Estimated by a model fitted to DFT

α-Al2O3, C_O substitutional defect and the Li_Al substitutional defect side by side / estimated HSE06 / binding energy for E_F pinned at the valence band's top 2.77 eV
monoclinic HfO2, nearest-neighbour pair of Y substituting for Hf and In on the Hf sublattice / ML-predicted HSE06 (remark: shallow levels aren't counted) / (0/-2) level measured from the valence band maximum 1.13 eV
rock-salt MgO, N on O's site next to Se on O's site / surrogate HSE06 (remark: shallow levels aren't counted) / ε(0/-1) − E_V 2.78 eV
Si, Y(Si) diffusing via V(Si), q = -1, diamond-cubic / estimated r2SCAN / migration barrier 2.48 eV